Predictions of a model fitted to DFT for real and hypothetical materials.

Bi11TlSe6F24 in P1 was studied in ML-r2SCAN+rVV10, where its incompressibility equals 53 GPa.
Within ML-r2SCAN+rVV10, non-crystalline Ta0.79Mg0.21OxNy (N/(N+O) = 0.27) (remark: a learned potential made the glass) is found to have a volumetric mass density of 7.82 g/cm3.
HgCdS2 in Pmc21 was studied in ML-r²SCAN, where its electronic dielectric constant equals 7.07.
Within ML-r²SCAN, Ga3RhZr3 in P4/mmm is found to have an ωp of 3.25 eV.